{"compound": "Cs3RbNa2As2", "space_group": "#156", "method": "ML-r2SCAN+rVV10", "G-modulus [GPa]": 6.7}